ML-r2SCAN+U predicts that CuHBS₃O₁₂ (P1̄, no. 2) has a predicted band-gap energy of 2.55 eV.